Estimated by a model fitted to DFT

We ran surrogate r²SCAN+rVV10 on trigonal ZrS₂(0001) covered by rhombohedral Y₂C(0001) (remark: this method failed a lab check: work of separation) and found that its work of separation per unit area is 3.05 J/m2.

We ran surrogate r²SCAN+rVV10 on Pm-3m Ni3Si(111) on P6/mmm YCu5(11-21) and found that its work of separation per unit area is 3.62 J/m2.

We ran surrogate r²SCAN+rVV10 on Cd(0001)/W₂C(111) (ζ-Fe2N structure) (remark: this method has passed no lab check, and failed one on pairs that react) and found that its interface separation energy is 2.24 J/m2.

When orthorhombic AlInN₂(010) [wurtzite (10-10)] covered by hexagonal MoS₂(0001) is calculated with surrogate r²SCAN+rVV10, the work of separation per unit area is 0.65 J/m2.